Rough figures, taken from calculations and perturbed at random

4H-SiC, Cl_C-Si_C complex
functional: approximate HSE06
0/-1 level below the conduction band minimum: 0.5 eV

polar orthorhombic HfO2, nearest-neighbor pair of a Zr atom occupying a Hf site and Mg in place of one Hf atom
functional: approximate HSE06
stabilization energy of the pair in Mg_Hf(-2) + Zr_Hf(0) → Mg_Hf–Zr_Hf(-2): -0.52 eV